Estimates from a network trained on simulations (not simulated directly).

Task: estimate the ML-DFT-r2SCAN result for K3NaP2O7 (C2221).
Answer: absolute hydrostatic piezoelectric constant dh 0.1 pC/N

Q: What does ML-DFT-r2SCAN give for B₂SbP (No. 122)?
A: The absolute hydrostatic piezoelectric constant dh is 0.0 pC/N.

Q: What does ML-DFT-r2SCAN give for La₂ScInS₆ (No. 146)?
A: The absolute hydrostatic piezoelectric constant dh is 6.7 pC/N.

Q: What does ML-DFT-r2SCAN give for Mg₃Ga₂S₆ (No. 146)?
A: The absolute hydrostatic piezoelectric constant dh is 1.1 pC/N.

Task: estimate the ML-r2SCAN+U and HSE06 result for MgCrTi(PO4)3 (R3c).
Answer: absolute hydrostatic piezoelectric constant dh 0.4 pC/N

Q: What does ML-r2SCAN+rVV10 and r2SCAN give for Mg₃HgO₄ (No. 31)?
A: The absolute hydrostatic piezoelectric constant dh is 1.2 pC/N.

Task: estimate the ML-DFT-r2SCAN result for LaRhO₂(CN₂) (No. 156).
Answer: absolute hydrostatic piezoelectric constant dh 0.5 pC/N

Task: estimate the ML-DFT-r2SCAN result for stannite Cu₂MgSnS₄.
Answer: absolute hydrostatic piezoelectric constant dh 0.0 pC/N

Task: estimate the ML-r2SCAN+U and HSE06 result for Ca₃FeMoO₇ (No. 8).
Answer: absolute hydrostatic piezoelectric constant dh 6.9 pC/N

Task: estimate the ML-r2SCAN and HSE06 result for Mg₂ZrF₈ (No. 23).
Answer: absolute hydrostatic piezoelectric constant dh 0.1 pC/N

Task: estimate the ML-DFT-r2SCAN result for Zn3Ga2Te6 (R3).
Answer: absolute hydrostatic piezoelectric constant dh 0.8 pC/N

Q: What does ML-DFT-r2SCAN give for GeRuSe (No. 31)?
A: The absolute hydrostatic piezoelectric constant dh is 4.0 pC/N.

Q: What does ML-DFT-r2SCAN give for Sr₃Ca₂Mg₃Pd₄O₁₆ (No. 6)?
A: The absolute hydrostatic piezoelectric constant dh is 0.5 pC/N.

Task: estimate the ML-DFT-r2SCAN result for BC₂N (No. 25).
Answer: absolute hydrostatic piezoelectric constant dh 0.5 pC/N

Q: What does ML-r2SCAN+rVV10 and r2SCAN give for CuIn5Te8 (C2)?
A: The absolute hydrostatic piezoelectric constant dh is 0.5 pC/N.

Q: What does ML-r2SCAN+rVV10 and r2SCAN give for CaAg₂HfS₄ (No. 187)?
A: The absolute hydrostatic piezoelectric constant dh is 0.4 pC/N.

Task: estimate the ML-DFT-r2SCAN result for LiAl₃As₂Se₂ (No. 115).
Answer: absolute hydrostatic piezoelectric constant dh 0.1 pC/N

Q: What does ML-DFT-r2SCAN give for Zn₂Sn₂As₃P (No. 5)?
A: The absolute hydrostatic piezoelectric constant dh is 0.3 pC/N.

Task: estimate the ML-r2SCAN+U and HSE06 result for V₂Cr₆Cl₃O₈F₉ (No. 9).
Answer: absolute hydrostatic piezoelectric constant dh 2.7 pC/N

Task: estimate the ML-r2SCAN+rVV10 and r2SCAN result for Ag₂MgSnS₄ (No. 121).
Answer: absolute hydrostatic piezoelectric constant dh 0.0 pC/N

Task: estimate the ML-r2SCAN+U and HSE06 result for CuNiV₄O₁₂ (No. 5).
Answer: absolute hydrostatic piezoelectric constant dh 0.6 pC/N

Q: What does ML-DFT-r2SCAN give for RaBi₂Fe₂O₇ (No. 5)?
A: The absolute hydrostatic piezoelectric constant dh is 12.7 pC/N.

Task: estimate the ML-DFT-r2SCAN result for Na₃BiO₃ (No. 217).
Answer: absolute hydrostatic piezoelectric constant dh 0.0 pC/N

Q: What does ML-r2SCAN+rVV10 and r2SCAN give for RaV2F12 (C2)?
A: The absolute hydrostatic piezoelectric constant dh is 0.9 pC/N.